Output of a DFT surrogate for materials that may not exist (not simulated directly)

[ML-r²SCAN+rVV10] stack of two MnTe monolayers (remark: this method failed a lab check): work of adhesion = 0.318 J/m²
[ML-r²SCAN+rVV10] bilayer FeBr3 (remark: this method failed a lab check): work of adhesion = 0.202 J/m²
[ML-r²SCAN+rVV10] bilayer NbI2Cl2 (remark: this method failed a lab check): work of adhesion = 0.204 J/m²
[ML-r²SCAN+rVV10] stack of two GaSiS monolayers (remark: this method failed a lab check): work of adhesion = 0.248 J/m²
[ML-r²SCAN+rVV10] stack of two PtAsSe monolayers (remark: this method failed a lab check): work of adhesion = 0.465 J/m²
[ML-r²SCAN+rVV10] stack of two AsI3 monolayers (remark: this method failed a lab check): work of adhesion = 0.209 J/m²
[ML-r²SCAN+rVV10] two-layer CaI2 (bulk space group 166) (remark: this method failed a lab check): work of adhesion = 0.163 J/m²
[ML-r²SCAN+rVV10] bilayer GeS2 (remark: this method failed a lab check): work of adhesion = 0.243 J/m²